Surrogate-model predictions

Task: estimate the ML-estimated HSE06 result for Ba substituting for Hf paired with Cu at a site normally held by Hf at nearest-neighbour distance in m-HfO2 (remark: shallow levels aren't counted).
Answer: transition level for -1/-2 relative to the VBM 1.89 eV